Q: What does ML-r2SCAN with HSE06 band edges give for v_Cu in Cu1 F6 In1 Li1 [P4_2nm] (at the defect's most favorable μ limit) (remark: further charges may be stable)?
A: The energy of defect formation with the Fermi level at the gap centre is 1.61 eV.

Task: estimate the ML-r2SCAN with HSE06 band edges result for Zr on Li's site in Na3LiZr2Se6 [C2/m] (in the growth that favours it most) (remark: further charges may be stable).
Answer: energy of defect formation with the Fermi level at the gap centre -1.36 eV

Task: estimate the ML-r2SCAN with HSE06 band edges result for Zr_Sc in Al1 P2 Sc1 [P-4m2] (at the defect's most favorable μ limit) (remark: further charges may be stable).
Answer: energy of defect formation with the Fermi level at the gap centre 0.59 eV

Q: What does an ML model of the study of a defect (r2SCAN, against HSE06's band edges) give for Li_Mg in Mg32 S6 Se25 Te1 [P3m1] (remark: further charges may be stable)?
A: The defect formation energy E_f (E_F at midgap, most favorable chemical potentials) is 0.23 eV.

Task: estimate the ML-r2SCAN with HSE06 band edges result for N_O in O8 Pa2 Te1 [P1] (at the defect's most favorable μ limit) (remark: further charges may be stable).
Answer: energy of defect formation with the Fermi level at the gap centre 4.66 eV

Task: estimate the ML-r2SCAN+rVV10 with HSE06 band edges result for interstitial Se in NaGaSe2 [I-42d] (in the growth that favours it most) (remark: further charges may be stable).
Answer: energy of defect formation with the Fermi level at the gap centre 0.91 eV

Q: What does ML-r2SCAN+rVV10 with HSE06 band edges give for Br_Se in Bi1 Sc1 Se3 [C2] (at the defect's most favorable μ limit) (remark: further charges may be stable)?
A: The energy of defect formation with the Fermi level at the gap centre is 0.26 eV.

Task: estimate the ML model of the study of a defect (r2SCAN, against HSE06's band edges, with one trapped carrier's self-interaction removed) result for Bi_Te in cadmium(II) telluride (CdTe) [P6_3mc] (remark: further charges may be stable).
Answer: defect formation energy E_f (E_F at midgap, most favorable chemical potentials) 0.88 eV

Task: estimate the ML model of the study of a defect (r2SCAN, against HSE06's band edges) result for C_i in Nb1 O4 Sn1 [Cm] (remark: further charges may be stable).
Answer: defect formation energy E_f (E_F at midgap, most favorable chemical potentials) 2.26 eV

Task: estimate the ML-r2SCAN with HSE06 band edges result for N_O in Mg1 O5 Sn2 [Cmcm] (at the defect's most favorable μ limit) (remark: further charges may be stable).
Answer: energy of defect formation with the Fermi level at the gap centre 3.05 eV

Task: estimate the ML-r2SCAN+rVV10 with HSE06 band edges result for Br_O in Hf1 O3 [Cmcm] (at the defect's most favorable μ limit) (remark: further charges may be stable).
Answer: energy of defect formation with the Fermi level at the gap centre 2.98 eV

Q: What does ML-r2SCAN with HSE06 band edges give for Fe_Ge in Ag2 Ge1 S3 [Cmc2_1] (at the defect's most favorable μ limit) (remark: further charges may be stable)?
A: The energy of defect formation with the Fermi level at the gap centre is 0.50 eV.